Estimated by a model fitted to DFT

quartz (silicon(IV) oxide) (P3221), defect pair of a tin atom occupying a silicon lattice site and vanadium in an interstitial position / estimated HSE / complex binding energy (> 0 is attractive) for neutral pair from neutral constituents 1.91 eV
tetragonal SrTiO3 (I4/mcm), beryllium in place of one strontium atom next to a fluorine atom at an interstitial site / ML-HSE06 / binding energy (positive if they attract) (Fermi level at the host's own trapped hole's level) 0.48 eV
SiC (F-43m), Cr migration by the vacancy mechanism, 3C, on Si's site, paired with a vacancy of Si, charge +2 / surrogate HSE06 / diffusion barrier 6.22 eV
zinc-blende ZnS, complex of substitutional Cd on the Zn sublattice and Si in place of one S atom / ML-predicted HSE06 / fixed-charge binding energy for Cd_Zn(0) + Si_S(-1) → Cd_Zn–Si_S(-1) 0.38 eV
rhombohedral LaAlO3, In-on-La substitution with substitutional Sr on the Al site as its nearest neighbour / ML-HSE06 (remark: shallow levels aren't counted) / transition level below conduction band (+2/+1) 5.1 eV
wurtzite ZnO, Li_i defect immediately neighbouring the As_Zn substitutional defect / ML-estimated HSE06 (remark: shallow levels aren't counted) / CBM-referenced depth of ε(+2/+1) 0.09 eV
CaF2 (Fm-3m), F-site As with an adjacent F vacancy [-1], fluorite-type / estimated r2SCAN / kinetic barrier to long-range diffusion 2.05 eV
monoclinic HfO2, Sr-on-Hf substitution in the first coordination shell of As occupying one O site / ML-HSE06 (remark: shallow levels aren't counted) / transition level above valence band (+3/+1) 2.25 eV
wurtzite GaN (P63mc), interstitial Ga beside La substituting for Ga / estimated HSE06 / binding energy (attraction positive) for La_Ga(0) + Ga_i(+1) + 2 e⁻ → La_Ga–Ga_i(-1) 0.52 eV
rutile SnO2, one K atom in an interstitial position directly beside one Zr atom in place of a host Sn atom / estimated HSE06 / binding energy of the neutral pair 0.15 eV
C, C-site Ca with an adjacent C vacancy with charge 0, diamond-cubic / ML-estimated r2SCAN / migration barrier 9.05 eV
WC-type TaN, Ti_N-V_N pair / estimated r2SCAN / migration barrier 4.69 eV